| formula | space group | system | theory | remark | result |
|---|---|---|---|---|---|
| SnCuGd | P$\bar{6}$2m, no. 189 | - | ML-HSE06 | - | predicted energy gap 0.00 eV |
| Ta4C3N | I4/mmm | (001) surface | ML-r2SCAN | - | r²SCAN ΔE$_{ads}$(H) -0.07 eV |
| Pt3Sn(111) on TiO2-ended BaTiO3(001) (cubic perovskite structure) | - | - | ML-r²SCAN+rVV10 | this method failed a lab check | work of separation 1.20 J/m^2 |
| cubic ZrN(100) contact on hexagonal BeO(10$\bar{1}$0) | - | - | ML-r²SCAN+rVV10 with HSE06 band edges | this method failed a lab check | n-type Schottky barrier 3.98 eV |
| Ga$_6$C | Immm, no. 71 | - | ML-HSE06 | - | predicted energy gap 0.00 eV |
| amorphous SiO$_2$/HfO$_2$ gate stack with 50% Pr–50% Sm oxide dipole layer | - | - | ML-r2SCAN | a learned potential made the glass; this method failed a lab check; the HfO2 is largely crystalline | change in threshold voltage -0.565 V |
| GdSi/6H-SiC(0001) | - | - | ML-r²SCAN with HSE06 band edges | this method failed a lab check; 4f levels left out | n-type Schottky barrier 0.75 eV |
| Ba$_4$Te$_3$SeS | Amm2, no. 38 | temperature: 300 | ML-r²SCAN+rVV10 | - | mean κ$_{lat}$ at 300 K with no phonon–isotope scattering (r2SCAN phonon BTE) 1.35 W/mK |